# Properties predicted by machine learning for materials that may not exist

ML-r²SCAN predicts that the (105) surface of YPt3Ga2 (space group Fmmm) has a vacuum work function of 4.34 eV. ML-r2SCAN+rVV10 predicts that the (01-14) Li2S9Zr7 surface (space group P-3m1) has a vacuum work function of 3.44 eV. ML-r²SCAN gives Ga2Nb4O13 (space group C2/m) an ε∞ of 4.61. ML-r2SCAN+rVV10 with HSE06 band edges gives Au(001) in contact with GaPO4(01−12) (berlinite type) an n-type Schottky barrier height of 2.75 eV. ML-r2SCAN+rVV10 predicts that amorphous PH (atomic ratio P:H = 78:22, mass density 2.166 g cm⁻³) (remark: a learned potential made the glass) has a Young's modulus of 59 GPa. ML-r2SCAN with HSE06 band edges predicts that YTe in contact with CdTe(001) (remark: this method failed a lab check) has an n-type Schottky barrier height of 0.14 eV. ML-r²SCAN gives AuInTiZr (space group P4mm) an estimated band gap Eg of 0.00 eV. ML-r2SCAN+U predicts that CuNb2GaO6 (space group C2/c) has a K0 of 92 GPa.